ML estimates for real and hypothetical materials (not calculations).

formula & symmetry & method & remark & highest optical phonon frequency at Γ [1/cm] \\
\hline
Cd$_{2}$Zn$_{3}$Ba$_{2}$Se$_{7}$ & P4/mbm, No. 127 & ML-r²SCAN & without LO-TO splitting & 254 \\
TaCu$_{3}$TeS$_{3}$ & I4, No. 79 & ML-r²SCAN & without LO-TO splitting & 422 \\
YZnAsO & P4/nmm & ML-r²SCAN & without LO-TO splitting & 500 \\
ZrCaK$_{2}$Te$_{4}$ & P-1, No. 2 & ML-r2SCAN+rVV10 & without LO-TO splitting & 211 \\
AgSiIrO4 & Imma & ML-r²SCAN & without LO-TO splitting & 859 \\
barium tungstate (BaWO$_{4}$) & C2/c, No. 15 & ML-r²SCAN & without LO-TO splitting & 921 \\
Sn$_{4}$Pd$_{2}$CdCaO$_{12}$ & Pmmm, No. 47 & ML-r2SCANh & without LO-TO splitting & 748 \\
RuFeBaO$_{6}$ & P312, No. 149 & ML-r2SCAN+U & without LO-TO splitting & 691 \\